Estimates, from a fitted model

compound | ML-estimated H_V [HV]
Zr0.06V0.94N is 1621
HfNi5 is 511
Sc<sub>2</sub>SnO is 538
Ti<sub>0.39</sub>V<sub>0.61</sub>C is 3471
BaAl<sub>2</sub>GeSe<sub>6</sub> is 415
Y<sub>2</sub>Sn<sub>2</sub>Se<sub>7</sub> is 226
H<sub>6</sub>PtC<sub>5</sub>N<sub>2</sub>O<sub>6</sub> is 181
B6Pd is 2470
Ni2TeS6O3 is 357
Al<sub>9</sub>Pt<sub>13</sub> [P-3m1, No. 164] is 764
Gd<sub>6</sub>Fe<sub>7</sub> [R-3m, No. 166] is 310
Mn<sub>1.51</sub>Ni<sub>0.49</sub>Ga is 462
Fe<sub>3</sub>Ir<sub>2</sub> is 413
RbHo2Nb2Si3 is 563
Pt<sub>0.4</sub>Rh<sub>0.6</sub> is 105
LiLuO<sub>2</sub> is 646
Pr<sub>0.2</sub>Gd<sub>0.8</sub> is 73
Sr<sub>3</sub>Al<sub>4</sub>O<sub>9</sub> is 718
MnIn<sub>2</sub> is 258
Mn<sub>2</sub>SiC is 679
SrErCuO3 is 572
O0.03Pt0.97 is 87
Cr6Ge6V is 650
Ni<sub>3</sub>Co<sub>0.3</sub>Al<sub>0.7</sub> is 304
Ge2Au is 429
Re<sub>0.87</sub>Mo<sub>0.13</sub>C is 2413
AgCoS<sub>2</sub> is 273
Hf2GaN is 471
Ge2AsInSe5 is 203
Nd3Co0.4Cu3.6Sn4 is 443
SrHoAgS3 is 227
Tl<sub>3</sub>B<sub>3</sub>IrSe<sub>2</sub>S<sub>6</sub> is 147